Machine-learning estimates, not calculations

Compound; Method; Remark; Work of separation [J/m²]
Pm-3m TmTl(110) on a P42/n Zr3Ge(100) substrate; ML-predicted r2SCAN+rVV10; -; 2.52
Pm-3m TbMg(100) on a Pnna GeAsSe(001) substrate; ML-predicted r2SCAN+rVV10; this method failed a lab check: work of separation; 2.71